ML estimates (not calculations):

Calculations on Mg substituting for Lu in NaLuS2 (R-3m) with ML-DFT-HSE06 (remark: further charges may be stable) yield a transition level above valence band (0/-1) of 0.26 eV.